Estimated by a model fitted to DFT

At the ML-predicted r2SCAN+rVV10 level, Ca (001) on a LaGaO3 (100) substrate (remark: this method failed a lab check: a work of adhesion's change between two substrates) shows an interfacial work of separation of 2.2 J m-2.

According to ML-predicted r2SCAN+rVV10, cubic LaRh2 (111) grown on tetragonal CoPt (100) has an interfacial work of separation of 3.4 J m-2.

At the ML-predicted r2SCAN+rVV10 level, Fm-3m Cu(111) on P4/mbm Nb3B2(110) shows an interfacial work of separation of 3.7 J m-2.

At the ML-predicted r2SCAN+rVV10 level, Mo (110) on a Mg-terminated MgB2 (0001) substrate (remark: this method has passed no lab check, and failed one on pairs that react) shows an interfacial work of separation of 3.1 J m-2.

At the ML-predicted r2SCAN+rVV10 level, tetragonal Nb5Ge3 (110) grown on orthorhombic GdAlO3 (001) (remark: this method failed a lab check: work of separation) shows an interfacial work of separation of 1.8 J m-2.

According to ML-predicted r2SCAN+rVV10, Pm-3n V3Ge(111) on R-3m PtTe(0001) has an interfacial work of separation of 2.7 J m-2.

At the ML-predicted r2SCAN+rVV10 level, W(110) on Ta3N5(110) (pseudobrookite structure) (remark: this method failed its lab check) shows an interfacial work of separation of 2.8 J m-2.

At the ML-predicted r2SCAN+rVV10 level, Cmcm TiSi2(001) on I4/mcm KInTe2(110) (remark: this method failed a lab check: work of separation) shows an interfacial work of separation of 0.9 J m-2.

At the ML-predicted r2SCAN+rVV10 level, I4/mcm Mo2B(001) on Fm-3m NaBr(100) (remark: this method failed a lab check: work of separation) shows an interfacial work of separation of 0.6 J m-2.

At the ML-predicted r2SCAN+rVV10 level, hexagonal Mg (0001) grown on CsCl-type LiTl (100) shows an interfacial work of separation of 1.1 J m-2.

At the ML-predicted r2SCAN+rVV10 level, cubic BaZrO3 (110) grown on tetragonal PbTiO3 (210) shows an interfacial work of separation of 2 J m-2.

According to ML-predicted r2SCAN+rVV10, cubic ZrN (100) grown on tetragonal TaMoN (001) has an interfacial work of separation of 1.6 J m-2.

According to ML-predicted r2SCAN+rVV10, cubic TiRu (111) grown on cubic ZnS (111)A (remark: this method failed a lab check: work of separation) has an interfacial work of separation of 2.5 J m-2.

At the ML-predicted r2SCAN+rVV10 level, tetragonal Y2BiO2 (001) grown on rock-salt MgO (100) (remark: this method failed a lab check: work of separation) shows an interfacial work of separation of 0.5 J m-2.

At the ML-predicted r2SCAN+rVV10 level, Im-3m Na(110) on P4/mbm V3B2(110) shows an interfacial work of separation of 1.7 J m-2.

At the ML-predicted r2SCAN+rVV10 level, Fm-3m CdO(100) on P42/mnm SnO2(110) shows an interfacial work of separation of 1.6 J m-2.

According to ML-predicted r2SCAN+rVV10, P63/mmc Ti(0001) on I4/mmm Gd2BiO2(103) has an interfacial work of separation of 3.1 J m-2.

At the ML-predicted r2SCAN+rVV10 level, bcc Cs (100) grown on L12 CuAu3 (100) shows an interfacial work of separation of 1.3 J m-2.

According to ML-predicted r2SCAN+rVV10, P3121 GaPO4(0001) on R-3 ZnSnF6(01-12) has an interfacial work of separation of 0.8 J m-2.

According to ML-predicted r2SCAN+rVV10, bcc Ta (110) grown on cubic GaAs (111)A (remark: this method failed a lab check: work of separation) has an interfacial work of separation of 2.6 J m-2.

According to ML-predicted r2SCAN+rVV10, R-3m Ti8C5(0001) on Fm-3m TbTe(100) has an interfacial work of separation of 2.1 J m-2.

At the ML-predicted r2SCAN+rVV10 level, trigonal NiTe2 (0001) grown on orthorhombic HfSi (001) shows an interfacial work of separation of 1.6 J m-2.

According to ML-predicted r2SCAN+rVV10, hexagonal La (0001) grown on hexagonal K3P (0001) (remark: this method failed a lab check: work of separation) has an interfacial work of separation of 0.6 J m-2.

At the ML-predicted r2SCAN+rVV10 level, L12 Ni3Si (111) grown on fcc Cu (110) shows an interfacial work of separation of 3.3 J m-2.